Estimated by a model fitted to DFT

ML-HSE06 gives a single Fe atom replacing Zr in the first coordination shell of Al at a site normally held by Zr in monoclinic ZrO2 (remark: shallow levels aren't counted) a location of ε(0/-1) above the valence band edge of 1.16 eV. ML-estimated HSE06 predicts that P on Zn's site next to Ti on Zn's site in wurtzite ZnO (P63mc) (remark: shallow levels aren't counted) has a ε(+5/+3) above the valence band maximum of 1.06 eV. ML-HSE06 predicts that the Mn_i defect paired with O at an interstitial site at nearest-neighbour distance in cubic diamond (C) (remark: shallow levels aren't counted) has a ε(+2/+1) − E_V of 1.48 eV. ML-predicted HSE06 gives the Cd_Si-Ga_O pair in orthorhombic Si2N2O (remark: shallow levels aren't counted) an energy of the -2/-3 transition above the valence band top of 5.03 eV. surrogate HSE06 gives N occupying one Ga site adjacent to Sc on the Ga sublattice in wurtzite GaN (remark: shallow levels aren't counted) an energy of the +1/0 transition above the valence band top of 1.7 eV. surrogate HSE06 gives Sn substituting for La in the first coordination shell of the Mn-on-La substitution in hexagonal La2O3 (remark: shallow levels aren't counted) a transition level above valence band (-2/-3) of 4 eV. ML-predicted HSE06 predicts that the P_O-N_i pair in theta-Al2O3 (remark: shallow levels aren't counted) has a thermodynamic +4/+3 level above the valence band of 0.56 eV. ML-predicted HSE06 gives Na substituting for Ga next to Sc in place of one Ga atom in InGaZnO4 (P2/m) (an ordered alloy) (remark: shallow levels aren't counted) a 0/-1 level, VBM-referenced of 0.8 eV. ML-predicted HSE06 predicts that one Be atom in place of a host Si atom adjacent to a single Cl atom replacing Si in 4H-SiC (remark: shallow levels aren't counted) has a thermodynamic charge transition level (0/-1) from the valence band of 2.08 eV. estimated HSE06 predicts that La on Hf's site next to interstitial Co in polar orthorhombic HfO2 (remark: shallow levels aren't counted) has a 0/-1 ionization level above the VBM of 4.49 eV. ML-estimated HSE06 gives a complex of substitutional Ni on the Ga sublattice and a Si_Ga substitution in β-Ga2O3 (remark: shallow levels aren't counted) a ε(+1/0) referenced to the valence band edge of 1.15 eV. ML-estimated HSE06 gives an indium atom occupying a beryllium site paired with a F_i interstitial in wurtzite BeO (remark: shallow levels aren't counted) a thermodynamic charge transition level (0/-2) from the valence band of 7.74 eV. estimated HSE06 predicts that Ba on In's site next to Be on In's site in zinc-blende InP (F-43m) (remark: shallow levels aren't counted) has a ε(-1/-2) − E_V of 0.77 eV. ML-HSE06 predicts that the Mo_W substitutional defect next to an extra Co atom between lattice sites in bulk 2H-WSe2 (remark: shallow levels aren't counted) has a +1/0 ionization level above the VBM of 1.34 eV. ML-predicted HSE06 gives a complex of a vacant Ga site and an extra, interstitial Mn atom in zinc-blende GaAs (F-43m) (remark: shallow levels aren't counted) a ε(0/-1) referenced to the valence band edge of 0.35 eV. ML-estimated HSE06 predicts that the B_Al-Na_i pair in wurtzite AlN (remark: shallow levels aren't counted) has a transition level for +1/-1 relative to the VBM of 5.2 eV.